ML estimates for possibly hypothetical materials.

When Ca4NdO(BO3)3 (Cm) (at 300 K) is calculated with ML-r2SCAN, the median speed of heat-carrying phonons is 2.6 km/s. When the barium gold sulfide BaAu2S4 (I41/a) (at 300 K) is calculated with ML-r2SCAN, the median speed of heat-carrying phonons is 1.8 km/s. We ran ML-r2SCAN on MnBeTcRhF12 (P-1) (at 300 K) and found that its median speed of heat-carrying phonons is 2.6 km/s. When LiPr(SeO4)2 (P-1) (at 300 K) is calculated with ML-r2SCAN, the median speed of heat-carrying phonons is 2.4 km/s. When HgHVO3 (R-3) (at 300 K) is calculated with ML-r2SCAN, the median speed of heat-carrying phonons is 1.7 km/s. We ran ML-r2SCAN+rVV10 on Ga2Bi2Sb3Au3S10 (P-1) (at 300 K) and found that its median speed of heat-carrying phonons is 1.2 km/s. When Mn2HgSiSe4 (I-42m) (at 300 K) is calculated with ML-r2SCAN, the median speed of heat-carrying phonons is 1.3 km/s. When CaSn2O5 (Pbam) (at 300 K) is calculated with ML-r2SCAN, the median speed of heat-carrying phonons is 2.9 km/s. We ran ML-r2SCAN+rVV10 on AgInSiSe4 (I-4) (at 300 K) and found that its median speed of heat-carrying phonons is 1.7 km/s. We ran ML-r2SCAN+rVV10 on the cesium lithium tantalum selenide Cs2LiTaSe4 (P-1) (at 300 K) and found that its median speed of heat-carrying phonons is 1.18 km/s. When the lanthanum molybdenum iridium oxide LaMoIrO6 (P1) (at 300 K) is calculated with ML-r2SCAN, the median speed of heat-carrying phonons is 2.6 km/s. We ran ML-r2SCAN+U on NiV(PO4)2 (P21/m) (at 300 K) and found that its median speed of heat-carrying phonons is 3.6 km/s. We ran ML-r2SCAN+rVV10 on ScAlSe2 (P-3) (at 300 K) and found that its median speed of heat-carrying phonons is 2.4 km/s. We ran ML-r2SCAN on HgZn5Se3S3 (Pmm2) (at 300 K) and found that its median speed of heat-carrying phonons is 1.9 km/s. We ran ML-r2SCAN+U on SrHfFe5O9 (Cmcm) (at 300 K) and found that its median speed of heat-carrying phonons is 2.6 km/s. When ordered Cd0.5Zn0.5S (R3m) (at 300 K) is calculated with ML-r2SCAN+rVV10, the median speed of heat-carrying phonons is 2.2 km/s.